Machine-learning estimates, not calculations

- cubic Y3Al5O12 (Ia-3d, No. 230), diffusion of interstitial sulfur, garnet, charge state 0: ML-r²SCAN migration barrier 0.64 eV
- cubic ZnSe (F-43m, No. 216), vacancy-mediated zirconium diffusion on the zinc sublattice, zinc-blende, charge state 0: ML-predicted r²SCAN migration barrier 1.55 eV
- hexagonal Si3N4 (P63/m, No. 176), diffusion of interstitial hafnium, β-phase, charge state +4: ML-r²SCAN migration barrier 0.66 eV
- cubic SiC (F-43m, No. 216), diffusion of interstitial beryllium, 3C, charge state 0: ML-r²SCAN migration barrier 2.17 eV
- CoSi2 (Fm-3m), Y migration by the vacancy mechanism, fluorite-type, on Co's site, paired with a vacancy of Co: surrogate r²SCAN migration barrier 2.88 eV
- ZrO2 (P42/nmc), Co migration by the interstitial mechanism, tetragonal, charge +2: estimated r²SCAN migration barrier 2.25 eV
- GeO2 (P3121), vanadium migration by the interstitial mechanism, α-quartz, charge +3: ML-predicted HSE06 migration barrier 0.89 eV
- cubic GaSb (F-43m, No. 216), diffusion of interstitial sulfur, zinc-blende, charge state 0: estimated r²SCAN migration barrier 0.82 eV
- cubic ZrN (Fm-3m, No. 225), vacancy-mediated calcium diffusion on the nitrogen sublattice, rock-salt: ML-estimated r²SCAN migration barrier 3.5 eV
- cubic CaF2 (Fm-3m, No. 225), diffusion of interstitial bismuth, fluorite-type, charge state +1: ML-estimated HSE06 migration barrier 1.29 eV
- cubic C (Fd-3m, No. 227), diffusion of interstitial bromine, diamond-cubic, charge state +3: ML-estimated r²SCAN migration barrier 3.45 eV
- cubic GaP (F-43m, No. 216), diffusion of interstitial hafnium, zinc-blende, charge state +2: ML-predicted HSE06 migration barrier 1.67 eV
- trigonal La2O3 (P-3m1, No. 164), diffusion of interstitial chlorine, hexagonal, charge state +1: ML-HSE06 migration barrier 1.23 eV
- tetragonal SnO (P4/nmm, No. 129), diffusion of interstitial cobalt, tetragonal, charge state +1: estimated HSE06 migration barrier 0.73 eV
- monoclinic Al2O3 (C2/m, No. 12), vacancy-mediated silicon diffusion on the oxygen sublattice, θ-phase, charge state 0: ML-HSE06 migration barrier 3.44 eV
- Ge (Fd-3m), Ta migration by the interstitial mechanism, diamond-cubic, charge +2: estimated r²SCAN migration barrier 1.57 eV
- cubic InP (F-43m, No. 216), vacancy-mediated iodine diffusion on the phosphorus sublattice, zinc-blende, charge state +1: ML-HSE06 migration barrier 2.51 eV
- monoclinic Ga2O3 (C2/m, No. 12), diffusion of interstitial iron, β-phase, charge state +4: ML-estimated r²SCAN migration barrier 0.87 eV
- cubic TiN (Fm-3m, No. 225), vacancy-mediated hafnium diffusion on the nitrogen sublattice, rock-salt: ML-predicted r²SCAN migration barrier 3.96 eV
- hexagonal BeO (P63mc, No. 186), vacancy-mediated scandium diffusion on the beryllium sublattice, wurtzite, charge state -1: ML-predicted r²SCAN migration barrier 2.32 eV
- AlN (P63mc), Ga migration by the interstitial mechanism, wurtzite, charge -1: ML-estimated r²SCAN migration barrier 1.22 eV
- YF3 (Pnma), N migration by the interstitial mechanism, orthorhombic, charge -1: estimated r²SCAN migration barrier 0.79 eV
- MgO (Fm-3m), Fe migration by the interstitial mechanism, rock-salt, charge +1: ML-r²SCAN migration barrier 0.35 eV
- rhombohedral LiTaO3 (R3c, No. 161), diffusion of interstitial zirconium, rhombohedral, charge state +4: ML-predicted HSE06 migration barrier 3.4 eV
- cubic ZnTe (F-43m, No. 216), diffusion of interstitial aluminum, zinc-blende, charge state +3: ML-HSE06 migration barrier 1.17 eV
- cubic Cu2O (Pn-3m, No. 224), diffusion of interstitial ruthenium, cuprite, charge state +1: ML-r²SCAN migration barrier 0.83 eV
- BAs (F-43m), Si migration by the interstitial mechanism, zinc-blende, charge +2: surrogate r²SCAN migration barrier 1.49 eV
- In2O3 (Ia-3), H migration by the interstitial mechanism, bixbyite, charge +1: estimated r²SCAN migration barrier 0.87 eV
- ZnS (F-43m), Ti migration by the vacancy mechanism, zinc-blende, on Zn's site, paired with a vacancy of Zn, charge 0: ML-estimated HSE06 migration barrier 1.53 eV
- SiO2 (P3221), vanadium migration by the interstitial mechanism, α-quartz, charge +1: ML-r²SCAN migration barrier 0.84 eV
- hexagonal ZnO (P63mc, No. 186), diffusion of interstitial arsenic, wurtzite, charge state -1: ML-estimated r²SCAN migration barrier 1.04 eV
- cubic Sc2O3 (Ia-3, No. 206), diffusion of interstitial manganese, bixbyite, charge state 0: ML-estimated HSE06 migration barrier 0.93 eV